ML estimates for possibly hypothetical materials (not first-principles results):

When Ni3ScZrHfB3 in P4mm, No. 99 is calculated with ML-r2SCAN, the intrinsic resistivity at 300 K is 26.2 μΩ-cm.

We ran ML-r2SCAN+rVV10 on Pd2NiTe2(10-13) surface in P6_3/mmc, No. 194 and found that its work function is 4.80 eV.

When CaBeBi2 in I4/mmm is calculated with ML-r2SCAN+rVV10, the K_0 is 44.7 GPa.

We ran ML-r2SCAN on Ag3SnSb7 in P21/m (remark: without LO-TO splitting) and found that its highest optical phonon frequency at Γ is 186 cm-1.

When TlGeICl2 in Cm, No. 8 is calculated with ML-r2SCAN+rVV10, the m_e* is 0.260 m0.

When In0.75Al0.1875Ga0.0625As0.625Sb0.375/InAs, (110) orientation, at the in-plane lattice constant of InAs is calculated with ML-HSE06 + spin-orbit coupling (remark: this method failed a lab check), the VBM of the first layer relative to the second layer is 0.29 eV.

When C12H24Br2N6S3Zn in R3 is calculated with ML-r2SCAN+rVV10, the K_0 is 13.0 GPa.

When Y9Ni4Sb6Pd8 in I4/m, No. 87 is calculated with ML-r2SCAN, the formation energy per atom is -0.98 eV per atom.

We ran ML-r2SCAN with HSE06 band edges on the point defect H_i in AlCuO2 in P6_3/mmc, No. 194 (remark: further charges may be stable) and found that its (0/+) charge transition level above the VBM is 1.03 eV.

When Cu3Si in I4/mmm, No. 139 is calculated with ML-r2SCAN, the formation energy per atom is -0.02 eV per atom.

When In0.625Ga0.375P/GaAs0.375P0.625, (001) orientation, at the in-plane lattice constant of GaAs is calculated with ML-HSE06 + spin-orbit coupling (remark: this method failed a lab check), the VBM of the first layer relative to the second layer is -0.24 eV.

We ran ML-r2SCAN, quasi-harmonic to first order on Sc6Hf9Ge2N11 in I4/mmm, No. 139 and found that its average linear CTE at 300 K (r2SCAN) is 7.3 10⁻⁶/K.

We ran ML-r2SCAN+rVV10 on Ga6RbGe in P-3m1, No. 164 and found that its predicted band gap is 0.00 eV.

When a film of IrSn2 on ZnS(110) is calculated with ML-r2SCAN, the interfacial energy γ is 1.12 J m⁻².

When Au2Cu3Sr(30-31) surface in P6/mmm, No. 191 is calculated with ML-r2SCAN, the work function is 3.53 eV.

We ran ML-r2SCAN+rVV10 on Pt(1 1 1) surface and found that its E_surf is 2.00 J m⁻².